- U2Co2Al(011) in Immm: an ML model of the study of adsorption in HSE06 (starting from r²SCAN's structures) HSE06-calculated hydrogen adsorption energy ΔE_H -0.67 eV
- hexagonal CaTa4O11(10-12) with a rhombohedral CaCO3(10-14) overlayer: ML-r²SCAN+rVV10 with HSE06 band edges valence band offset (CaCO3 relative to CaTa4O11) -0.11 eV
- La3CdAlS7 in P6_3: ML-r²SCAN+rVV10 average lattice thermal conductivity κ_L at room temperature without isotope scattering (Boltzmann transport equation, r2SCAN) 1.68 W/(m K)
- amorphous Hf81Al10Ni6Ca3 oxide: ML-r2SCAN meta-GGA (remark: a learned potential made the glass) dielectric constant κ (static) 18.0
- InGaS3 in R-3, In vacancy, in the growth that favours it most: ML-r²SCAN with HSE06 band edges (remark: further charges may be stable) formation energy (E_F = E_g/2) 1.87 eV
- In3GaO6 in Ia-3, manganese-on-indium substitution (Mn(In)), in the growth that favours it most: ML-r²SCAN with HSE06 band edges (remark: further charges may be stable) formation energy (E_F = E_g/2) 0.01 eV
- K3Y(PO4)2 in P-3m1, (10-11) surface, from the bulk band edges: ML-r2SCAN meta-GGA ionization energy 5.21 eV
- amorphous Ge70Sn6Sb24: ML-r²SCAN+rVV10 (remark: a learned potential made the glass) E 60 GPa
- ZrV8SiO24 in R-3: ML-r²SCAN+U m_e* 2.70 m0
- K0.5Na0.5TaO3/PbSn0.5Ti0.5O3 on K0.5Ag0.5TaO3(001): an ML model of a dielectric-dependent hybrid + spin-orbit coupling (remark: this method failed a lab check) conduction band offset (PbSn0.5Ti0.5O3 relative to K0.5Na0.5TaO3) 0.28 eV
- Cu2ZnSiTe2Se2 in C2, iron-on-zinc substitution (Fe(Zn)): an ML model of the study of a defect (r²SCAN, against HSE06's band edges) (remark: further charges may be stable) E_f(defect) at E_F = (E_V + E_C)/2 for the most favorable chemical potentials 0.38 eV
- NaDyMgTeAs2 in P2_13: ML-r2SCAN meta-GGA high-frequency dielectric constant ε_∞ (r2SCAN) 9.7
- C4H12Sb6NiS2 in P2_1/c: ML-r²SCAN+rVV10 effective mass of holes 1.52 m0
- silicon nitride in Fd-3m, native nitrogen interstitial (N(i)): ML-r²SCAN with HSE06 band edges (remark: further charges may be stable) trap level E_t − E_v (0/1+) 1.94 eV
- C2Br2F4 in P2_1/c: ML-r2SCAN meta-GGA m_e* 4.4 m0
- amorphous Si55Sr23Ti22 oxynitride with 51% N: ML-r²SCAN with HSE06's shift (remark: a learned potential made the glass; this method failed a lab check) predicted band gap energy by the Tauc method 3.48 eV
- hexagonal YCuO2(11-22) covered by hexagonal Sr(10-11): ML-r²SCAN+rVV10 with HSE06 band edges (remark: this method failed a lab check) φ_Bn 1.08 eV
- Zr2Be3CuGe6Mo in C2/m: ML-r2SCAN meta-GGA bulk elastic modulus 130 GPa
- Cs2Tl2IrO4 in C2/m: ML-r2SCAN meta-GGA effective mass of holes 6.8 m0
- TlCaB5O10 in P2_1/c: ML-r²SCAN+U predicted energy gap 2.64 eV
- PbSeS3(10-14) in R-3c: ML-r²SCAN+rVV10 surface energy σ 0.26 J/m2
- Cd2Ge2As3Sb in C2, (001) surface: ML-r²SCAN+rVV10 surface energy σ 0.67 J/m2
- InP–a-Ta0.9Sc0.1O2.4 interface: ML-r²SCAN with hybrid band edges (remark: a learned potential made the glass; this method failed a lab check) conduction band offset (Ta0.9Sc0.1O2.4 relative to InP) 1.92 eV
- Sc2Po3 in Imm2: ML-r²SCAN+rVV10 formation energy per atom -1.10 eV atom⁻¹